Machine-learning estimates, not calculations

## film of IrO₂(101) (P4₂/mnm) on LaZn(111) (Pm3̄m)
ML-estimated r2SCAN+rVV10 results
interface separation energy: 4.36 J/m2

## film of SiO₂(101) (I4̄2d) on P(010) (Cmce)
ML-estimated r2SCAN+rVV10 results
interface separation energy: 0.86 J/m2

## Pmn21 TaIrTe4(001) on P63/mmc Mg(10-10)
ML-estimated r2SCAN+rVV10 results
interface separation energy: 0.62 J/m2

## WB(112) with a Nb(110) overlayer
ML-estimated r2SCAN+rVV10 results
remark: this method has passed no lab check, and failed one on pairs that react
work of interfacial separation per unit area: 4.85 J/m2